Estimates, from a fitted model

# ML-estimated bulk modulus K [gigapascals]; ML-estimated melting point [K]
Bi0.28Sb1.72Te3: 38.3 854
ZrN2: 285 2386
InLuO3: 172 2395
Pd0.93Sn0.07: 184 1626
Ni0.816Cu0.204O2: 116 1174
Zn6Y3As7: 66 1546
Al2Cr3C (space group No. 213): 167 1613
Pt2As: 198 1301
Zn2SiH2S5: 39.3 978
V0.98Sr0.02Bi2: 55 966
V3P: 204 2034
ReSrH9: 26.5 671
Mg0.26Mn1.74SiO4: 134 1625
NaAg3Pd2O6: 99 1016
Ti8Cl7O: 54 1221
Cd3TeMnSn3F24: 32.7 867